Surrogate-model predictions for possibly hypothetical materials (not calculations)

| Formula | Symmetry | Theory | Remark | Result |
|---|---|---|---|---|
| YAlN2 | I-42d, no. 122 | ML-DFT-r2SCAN | - | electron effective mass m* 0.81 m_e |
| TiAl/AlN(000-1) Schottky contact | - | ML-r²SCAN with HSE06 band edges | this method failed a lab check | n-type Schottky barrier 1.19 eV |